Surrogate-model predictions

Crystal & Symmetry & Case & Method & Remark & Result \\
\hline
4H-SiC & P63mc & Cl interstitial paired with Mg occupying one Si site at nearest-neighbour distance & estimated HSE06 & - & binding energy in the neutral charge state 4.06 eV \\
sinoite (Si2N2O) & - & substitutional S on the N site paired with a single Na atom replacing Si at nearest-neighbour distance & ML-predicted HSE06 & - & binding energy of the +2 complex 0.86 eV \\
hexagonal lanthana & No. 164 & defect pair of an interstitial vanadium atom and an interstitial Fe atom & ML-HSE06 hybrid DFT & shallow levels aren't counted & transition level above valence band (+4/+3) 2.47 eV \\
monoclinic ZrO2 & - & Ti on Zr's site next to interstitial N & ML-HSE06 & shallow levels aren't counted & transition level above valence band (+3/+2) 1.41 eV \\
corundum (Al2O3) & - & nearest-neighbour configuration of the Fe_Al substitutional defect and the O monovacancy & estimated HSE06 & - & binding energy of the +2 complex 0.42 eV \\
2H-MoS2 & - & Br substituting for S next to Ga in place of one Mo atom & surrogate HSE06 & shallow levels aren't counted & transition level above valence band (-1/-2) 0.71 eV \\
diamond cubic Si & - & extra, interstitial Mn atom beside Sn at a Si site & surrogate HSE06 & - & energy released by the reaction Sn_Si(0) + Mn_i(+2) → Sn_Si–Mn_i(+2) 0.1 eV \\
beta-Si3N4 & - & Fe on Si's site next to a vacancy of Si & ML-estimated HSE06 & - & binding energy (positive if they attract) (between neutral defects) 0.97 eV \\
m-HfO2 & - & N on O's site next to interstitial N & ML-estimated HSE06 & - & binding energy, neutral complex from neutral partners 2.47 eV \\
wurtzite GaN & P63mc & Li_i-Na_i complex & surrogate HSE06 & - & binding energy (positive if they attract) (Li_i(+1) + Na_i(+1) → Li_i–Na_i(+2)) -0.29 eV \\
HfZrO4 & Pc & C at a site normally held by O paired with a single F interstitial at nearest-neighbour distance, an ordered alloy & surrogate HSE06 & shallow levels aren't counted & transition level above valence band (+1/0) 3.29 eV \\
wurtzite ZnO & - & Cd-on-Zn substitution with the Te_O substitutional defect as its nearest neighbour & ML-estimated HSE06 & - & energy lowering upon pairing, Cd_Zn(0) + Te_O(0) → Cd_Zn–Te_O(0) 0.01 eV \\